Surrogate-model predictions

Q: What does surrogate r2SCAN+rVV10 give for LaBi(100) on MgCN₂(011̄2) (remark: this method failed a lab check: work of separation)?
A: The work of separation is 0.54 J/m².